Surrogate-model predictions

MoSi₂(110) (I4/mmm)/AlP(100) (F-43m) by surrogate r²SCAN+rVV10 (remark: this method failed a lab check: work of separation) -> work of separation 1.9 J/m²
Zr₉S₂(001) (I4₁/amd)/ThSe(100) (Fm-3m) by surrogate r²SCAN+rVV10 -> work of separation 1.9 J/m²
La(0001) (P6₃/mmc)/InGaN₂(110) (Pmc2₁) [wurtzite (10-10)] by surrogate r²SCAN+rVV10 (remark: this method failed a lab check: work of separation) -> work of separation 2.8 J/m²
LaGa₂(0001) (P6/mmm)/Ag(100) (Fm-3m) by surrogate r²SCAN+rVV10 -> work of separation 2 J/m²